Surrogate-model predictions

crystal  functional  remark  work of separation [J/m²]
magnesium(0001) deposited on CuAl2-type dinickel boride (112)  surrogate r²SCAN+rVV10  this method has passed no lab check, and failed one on pairs that react  2.99
La10Si8O3(10-10) [P6/mmm]/BaMg2As2(10-11) [P-3m1] interface  surrogate r²SCAN+rVV10  this method failed a lab check: work of separation  1.06
CoGa3(001) [P42/mnm]/palladium diarsenide (100) [Pa-3] interface  surrogate r²SCAN+rVV10  -  2.4
SmRh(110) [Pm-3m]/aluminum fluoride (10-14) [R-3c] interface  surrogate r²SCAN+rVV10  this method failed a lab check: work of separation  1.48